Learned estimates of DFT results for real and hypothetical materials:

ML-r2SCAN+rVV10 gives amorphous germanium-tellurium-selenium (3 at.% Ge, 24 at.% Te and 73 at.% Se) (remark: a learned potential made the glass) a formation energy E_f of 0.09 eV atom⁻¹. ML-HSE06 + SOC gives the AlxGa1−xAs (x = 0.125)/Hg0.5Zn0.5S0.3125Se0.6875 heterojunction grown on GaAs(001) (remark: this method failed a lab check) a band offset VBM(Al0.125Ga0.875As) − VBM(Hg0.5Zn0.5S0.3125Se0.6875) of 0.43 eV. ML-r2SCAN+rVV10 predicts that Cs3NaTh2S6 (C2/m) (remark: without LO-TO splitting) has a top zone-centre optical mode of 289 cm⁻¹. ML-r2SCAN+U predicts that K2CeMnO4 (P2/c) has an estimated E_g of 1.59 eV.